Surrogate-model predictions

Ni2B(101) covered by Hf2S(0001) by surrogate r2SCAN+rVV10 → interfacial work of separation 4.9 J/m^2
PtSn2(111) covered by SrGa4(101) by surrogate r2SCAN+rVV10 → interfacial work of separation 1.3 J/m^2
P-43m Cu3TaSe4(100) on Fd-3m Co3O4(100) by surrogate r2SCAN+rVV10 → interfacial work of separation 1.4 J/m^2
ZnP2(001) covered by Ni2Ge(001) by surrogate r2SCAN+rVV10 (remark: this method failed a lab check: work of separation) → interfacial work of separation 2.2 J/m^2
Ba(110)/CaMoO4(112) (scheelite type) stack by surrogate r2SCAN+rVV10 (remark: this method failed a lab check: a work of adhesion's change between two substrates) → interfacial work of separation 1.3 J/m^2
Zr2InN(0001) covered by V2B3(010) by surrogate r2SCAN+rVV10 → interfacial work of separation 4.6 J/m^2
R-3m PtCoO2(01-12) on Cmce CoGe2(110) by surrogate r2SCAN+rVV10 → interfacial work of separation 2.3 J/m^2
Fm-3m NdTe(100) on R-3m Ti8C5(0001) by surrogate r2SCAN+rVV10 → interfacial work of separation 2.1 J/m^2
P6/mmm ThIr5(0001) on Fm-3m Pd(110) by surrogate r2SCAN+rVV10 → interfacial work of separation 4.2 J/m^2
La4Ti3O12(0001) covered by MgF2(101) by surrogate r2SCAN+rVV10 → interfacial work of separation 0.9 J/m^2
P63/m Nb3Se4(10-10) on F-43m CdS(110) by surrogate r2SCAN+rVV10 (remark: this method failed a lab check: work of separation) → interfacial work of separation 0.9 J/m^2
P4/mmm MnPt(101) on P6/mmm La10Si8O3(10-10) by surrogate r2SCAN+rVV10 → interfacial work of separation 2.5 J/m^2
ZrC(100) covered by Mo2GaC(10-12) by surrogate r2SCAN+rVV10 → interfacial work of separation 2.1 J/m^2
CaPtO3(110) covered by InNbO4(010) by surrogate r2SCAN+rVV10 → interfacial work of separation 2 J/m^2
Tl(0001)/CaWO4(001) (scheelite type) stack by surrogate r2SCAN+rVV10 (remark: this method failed a lab check: a work of adhesion's change between two substrates) → interfacial work of separation 0.4 J/m^2
CaMg2Bi2(0001) covered by RuTe2(111) by surrogate r2SCAN+rVV10 → interfacial work of separation 1.1 J/m^2